| Compound | Symmetry | Method | Elastic shear modulus [GPa] |
|---|---|---|---|
| monoclinic Sr3Mo2O7 | C2/c | ML-r²SCAN | 70 |
| hexagonal LiCe14Zn2Ga7Rh16 | P-6m2 | ML-r²SCAN | 28.8 |
| monoclinic Ta9VS20I | P21 | ML-r2SCAN+rVV10 | 24.8 |
| orthorhombic ordered Hg0.5Zn0.5Se0.5Te0.5 | P212121 | ML-r2SCAN+rVV10 | 18.6 |
| rhombohedral Li8Sc2Al2Sb2Se5 | R-3m | ML-r²SCAN | 32.7 |
| tetragonal Er4NbFe3Si4 | I4/mmm | ML-r²SCAN | 56 |
| BaMn2O4 | I41/a | ML-r²SCAN | 36.6 |
| tetragonal MgFeRu2C | P4/mmm | ML-r²SCAN | 107 |
| Na9ZnMn2O3F9 | R3m | ML-r2SCAN+U | 33.9 |
| rhombohedral ScSiSe3 | R-3 | ML-r²SCAN | 15.2 |
| In4CuBe2 | I4/mmm | ML-r²SCAN | 26.5 |
| monoclinic KHPO3F | P21 | ML-r²SCAN | 12.3 |
| orthorhombic YLuFe4Co9Si4 | Cmcm | ML-r²SCAN | 92 |
| CaFeSiS4 | Cmcm | ML-r²SCAN | 22.6 |
| SrMgZnTeO6 | P-3 | ML-r²SCAN | 49 |
| orthorhombic Mn3VSe8 | Immm | ML-r²SCAN | 19.3 |
| BaNi3Rh2 | P6/mmm | ML-r²SCAN | 49 |
| cubic LaMn35VSi24 | Im-3m | ML-r²SCAN | 116 |
| Rb2BaI4 | I-42d | ML-r²SCAN | 7.2 |
| hexagonal Mg2Os3Ir | P63/mmc | ML-r²SCAN | 79 |
| Sr3Zr5Ge13 | P63/mmc | ML-GGA-PBEsol | 58 |
| rhombohedral Al2Pd3Sb | R-3m | ML-r²SCAN | 39.6 |
| monoclinic C4H10Cl4O2W | P2 | ML-r2SCAN+rVV10 | 5.6 |
| CuMoO4 | Pnma | ML-r2SCAN+rVV10 | 36.4 |